| Compound | Space group | Theory | Electronic density of states N(EF) with SO coupling [per eV per atom] |
|---|---|---|---|
| monoclinic Cu2HgTe3 | Cc, monoclinic | ML-r²SCAN+rVV10 | 0.52 |
| BaAuSn2As | Cmcm | ML-DFT-r2SCAN | 0.28 |
| orthorhombic YHfTa4Ni6Pt6 | Pmmm, orthorhombic | ML-DFT-r2SCAN | 0.59 |
| hexagonal MoNi2P3 | P-6m2, hexagonal | ML-r²SCAN+rVV10 | 0.38 |